Calculated results with some random noise added

With approximate HSE06, we obtain for a vacancy of Ge next to interstitial O in zinc-blende SiGe (F-43m) (an ordered alloy) (remark: v_Ge–O_i(-2) can rearrange into a lower defect; the host may rearrange around v_Ge–O_i(-2); v_Ge–O_i can rearrange into a lower defect; v_Ge(-2) can rearrange into a lower defect) a binding energy for v_Ge(-2) + O_i(0) → v_Ge–O_i(-2) of 2.75 eV.